Output of a DFT surrogate for real and hypothetical materials

We ran ML-DFT (r2SCAN) on Nb2GaC (space group P63/mmc) and found that its elastic tensor component C44 is 140 GPa. When triclinic CCuNbO5 (space group P-1) is calculated with ML-DFT (r2SCAN), the electronic polarisability is 13 Å³ per formula unit. When trigonal BFSe (space group P3m1) is calculated with ML-r2SCAN+rVV10 and r2SCAN, the average ħω_LO is 75 meV. When NaRu(HNO4)F (space group Pnma) is calculated with ML-hybrid DFT (HSE06), the reflectivity below the band gap is 0.08. When amorphous InCN (atomic ratio In:C:N = 27:18:55, 3.097 g/cm3) is calculated with ML-r2SCAN+rVV10 (remark: a learned potential made the glass), the average bond length is 1.91 angstrom. When rhombohedral BiFeS6Zn2 (space group R3) is calculated with ML-r2SCAN+U and HSE06, the maximum e33 over all directions is 0.7 C/m2. When HfCo4Ga (space group F-43m) is calculated with ML-DFT (r2SCAN), the spin polarization of the density of states at the Fermi level is -62 %. When a neutral nitrogen monovacancy (V_N) in tetragonal lithium nitridotungstate (space group P4_2/nmc) is calculated with ML-DFT (r2SCAN), the total magnetic moment difference (cell with one vacancy minus perfect cell) is 1.04 Bohr magnetons.